None of the values below was calculated or measured; each is a machine-learned estimate of what the named method would yield. Some random noise has been added.

Result for an interstitial gold atom complexed with nickel at a substitutional site in diamond-cubic Ge, ML-predicted HSE level, pair binding energy for neutral defects (positive means attraction): 1.4 eV.
The table lists the ML-predicted HSE binding energy of the complex for neutral defects (> 0 is attractive) for a defect pair of a Ta interstitial and an O interstitial in β-Si<sub>3</sub>N<sub>4</sub> (P6<sub>3</sub>/m) as about 5.7 eV.
The ML-predicted HSE result for the binding energy (positive if they attract) (between neutral defects) of a Cr–In defect pair (Cr<sub>i</sub>–In<sub>Si</sub>) in elemental silicon-I is 1.4 eV.
Within ML-predicted HSE, the complex binding energy for neutral defects (energy cost of separating the pair) for the F_i-Cl_O associate in bromellite (BeO) comes to about 5.19 eV.
Method: ML-predicted HSE; property: binding energy (neutral pair from neutral constituents, > 0 is attractive); structure: Al at an interstitial site neighboring Ag at an interstitial site in cubic diamond (carbon); value: about 3.6 eV.
Property: association energy (neutral pair from neutral constituents, energy released on pairing); system: an Au_{i}-Ti_{i} pair in zinc telluride (F-43m, No. 216); ML-predicted HSE value: about 0.9 eV.
With the ML-predicted HSE functional, the binding energy of the complex (neutral pair from neutral constituents, energy cost of separating the pair) for the boron interstitial neighboring a substitutional molybdenum dopant in diamond-cubic germanium works out to 2.6 eV.
Method: ML-predicted r²SCAN; property: segregation energy (energy change on moving the dopant from inside the semiconductor to its most stable interface site); structure: the EuSi2/Si(110) interface with the Ge_Si substitutional defect (remark: an idealized interface); value: -0.69 eV.
For substitutional In at the interface that Si(100) forms with Y (remark: an idealized interface), the ML-predicted r²SCAN bulk-to-interface transfer energy (dopant energy at the best interface site minus that in the semiconductor) is -1.54 eV.
ML-predicted r²SCAN segregation energy (minimum dopant energy over interface sites minus its energy within the semiconductor) for the Al-on-Si substitution at the junction of NbSi2 and SiGe(100) (remark: an idealized interface): -0.9 eV.
What does ML-predicted r²SCAN give for the work of separation (relaxed separated slabs minus the joined interface, per unit area, with the impurity on its preferred side) of Cr(110) deposited over H at 4.5 atoms per nm² on KCl(110) (rock salt structure) (remark: not checked against measurements)? about 0.24 J/m².
For Ca on SiGe(110) with P occupying one Si site at the interface (remark: an idealized interface), the segregation energy (negative when the best interface site is more stable than a site inside the semiconductor) expected from ML-predicted r²SCAN is about -1.17 eV.
In this work, the complex binding energy (neutral defects, energy cost of separating the pair) for Ga on Si's site next to W on Ge's site in zinc-blende SiGe (F-43m, an ordered alloy) at the ML-predicted HSE level is about 0.20 eV.
